Machine-learning estimates (not calculations)

Task: estimate the ML-HSE06 result for tetragonal Cs2KWF6 (I-4m2).
Answer: electronic part of the polarisability (αel) 13.8 Å³ per formula unit

Task: estimate the ML-r2SCAN result for Cu3SiO5 (P21).
Answer: largest thin-film piezoelectric coefficient e31,f 0.45 C/m²

Q: What does ML-r²SCAN+rVV10 and r²SCAN give for tetragonal SrAl2Te4 (P4/nbm)?
A: The IR intensity of the most intense mode is 877 km/mol.

Task: estimate the ML-r2SCAN result for tetragonal Ac3Fe2B2N3 (I4/mmm).
Answer: spin polarization P at the Fermi energy -18 %